Surrogate-model predictions

- molybdenite (MoS2) (space group P63/mmc, no. 194), Ge_Mo-N_S associate: estimated HSE06 complex binding energy for (Ge_Mo-N_S)^0 from Ge_Mo^0 + N_S^0 (energy released on pairing) 0.1 eV
- hexagonal La2O3 (space group P-3m1), S on O's site next to interstitial vanadium (V, which isn't a vacancy): surrogate HSE06 complex binding energy for (S_O-vanadium_i)^1- from S_O^0 + vanadium_i^1- (energy released on pairing) 0.64 eV
- B4 ZnO, Cu_Zn-O_i associate: estimated HSE06 (remark: shallow levels aren't counted) trap level Et − Ev (0/1−) 2.42 eV
- sphalerite-type CdTe, Br_Te-V_Te associate: ML-predicted HSE06 (remark: shallow levels aren't counted) trap level Et − Ev (3+/1+) 0.81 eV